Surrogate-model predictions

Crystal  Space group  Case  Functional  Remark  Result
diamond cubic Si  Fd-3m  In at a Si site next to Zn on the Si site  ML-estimated HSE06  -  binding energy for E_F pinned at mid-gap 0.84 eV
theta-Al2O3  C2/m  Ca-on-Al substitution immediately neighbouring Be at a site normally held by Al  ML-HSE06  shallow levels aren't counted  +2/+1 ionization level above the VBM 0.02 eV
wurtzite AlN  -  Re_Al–V_Al pair in the -3 charge state  estimated r2SCAN  -  migration barrier 2.98 eV
monoclinic HfO2  -  interstitial N atom paired with Sn at a site normally held by Hf at nearest-neighbour distance  ML-estimated HSE06  -  fixed-charge binding energy for Sn_Hf(0) + N_i(+3) → Sn_Hf–N_i(+3) 0.56 eV